Estimates, from a fitted model

ML-estimated forbidden gap [electron volts]
Tl₀.₉Ga₀.₈Sn₀.₁Se₂ [I4/mcm, tetragonal], 1.78
CeFO [P4/nmm], 3.08
Na₂Ge₂Te₅, 1.01
IrOCl₂, 1.16
MoCrScN₄, 0.98
In₁.₆₈Cu₀.₃₂S₂.₆, 1.34
Sr0.08Eu0.92O [Fm-3m], 1.19
Ga₂GeS₃, 2.31
Zn₀.₀₃₄Mn₀.₁₃₆ZrS₂, 1.33
BiNaCs₂Br₆, 2.63
Bi₆CdSe₁₀, 0.56
Nb0.19Ti0.81S2, 0.47
antimony phosphide, 0.82
AgGa0.56In0.44Te2, 1.14
Ge2Bi2Se3S2, 0.80
Ba₁.₀₃₄₄Sr₀.₆₈₉₆H₂.₄₄₇Cl, 3.34